Surrogate-model predictions

| Formula | Functional | Remark | Work per unit area to separate the interface into two free surfaces [J/m2] |
|---|---|---|---|
| film of I-42d CaGeN2(110) on Fm-3m KBr(100) | ML-predicted r2SCAN+rVV10 | - | 0.36 |
| film of Pnma IrSi(101) on Pm-3m Ni3Si(111) | ML-predicted r2SCAN+rVV10 | - | 4.02 |
| I4/mmm WSi2(001) on Ia-3 La2O3(110) | ML-predicted r2SCAN+rVV10 | this method failed a lab check: work of separation | 1.47 |
| film of Fm-3m Pt(111) on P42/mcm AgTaF6(001) | ML-predicted r2SCAN+rVV10 | this method failed a lab check: work of separation | 0.89 |
| film of I4/mcm Mo5Si3(100) on R-3m B(01-12) | ML-predicted r2SCAN+rVV10 | this method failed a lab check: work of separation | 4.11 |
| film of I-42d MgGeP2(001) on Pna21 BiInO3(010) | ML-predicted r2SCAN+rVV10 | - | 1.7 |
| film of Cmcm YGe3(001) on C2221 BaNb2O6(010) | ML-predicted r2SCAN+rVV10 | this method failed a lab check: work of separation | 0.88 |
| I4/mcm Fe2B(101) on Cmcm Nb2B3(010) | ML-predicted r2SCAN+rVV10 | - | 4.61 |
| film of Pm-3m ErMg(110) on Pnma BaI2(100) | ML-predicted r2SCAN+rVV10 | this method failed a lab check: work of separation | 0.79 |
| film of Pm-3m NbRh3(110) on P42/mnm Ti2N(111) | ML-predicted r2SCAN+rVV10 | - | 5.01 |
| P63/mmc MnTe(10-10) on I222 Ag2BaSnS4(010) | ML-predicted r2SCAN+rVV10 | - | 0.82 |
| Fm-3m ScB12(111) on P6/mmm ThIr5(11-21) | ML-predicted r2SCAN+rVV10 | - | 5.07 |